Neural-network predictions for known or invented materials (not calculations):

ML-r2SCAN predicts that Mg2Cr2In3 (space group C2/m) has an elastic constant C13 of 34 GPa.